Compound	Space group	Case	Functional	Remark	Donor level (1+/0) below E_c [eV]
monoclinic Mo2ZnO7	P21	F dopant on an O site (F_O)	ML-r2SCAN with HSE06 band edges	further charges may be stable	1.36
hexagonal Ba3IrC3N3	P63/m	N vacancy (V_N)	ML-DD-RSH-CAM	further charges may be stable	0.56
rhombohedral GeC	R3m	native C interstitial (C_i)	ML-r2SCAN with HSE06 band edges	further charges may be stable	1.29
orthorhombic MgBa2As2	Cmc21	Si dopant on an As site (Si_As)	ML-HSE06	further charges may be stable	1.37
Zn2Tl3CsB4O10	P-1, No. 2	Zn antisite on the B site	ML-DD-RSH-CAM	further charges may be stable	3.80
monoclinic Zn2Sr2P3	C2/m	Sn dopant on a P site (Sn_P)	ML-HSE06	further charges may be stable	0.65
WTe2	P63/mmc	interstitial H	ML-r2SCAN+rVV10 with HSE06 band edges	further charges may be stable	0.23
monoclinic Sn3Zn3Cu6Se4S8	Cm	H interstitial defect (H_i)	ML-HSE06	further charges may be stable	0.01
monoclinic ordered Mg0.25Zn0.75O	Cm	Pm dopant on a Zn site (Pm_Zn)	ML-DD-RSH-CAM	further charges may be stable; 4f levels left out	0.31
Mg2HgS3	Fdd2	Li on Mg's site	ML-r2SCAN with HSE06 band edges	further charges may be stable	2.20
chalcopyrite-type CuPN2	-	Ni dopant on a Cu site (Ni_Cu)	ML-HSE06	further charges may be stable	1.76
monoclinic Sn2BNSe2	P21	Si dopant on a B site (Si_B)	ML-HSE06	further charges may be stable	0.70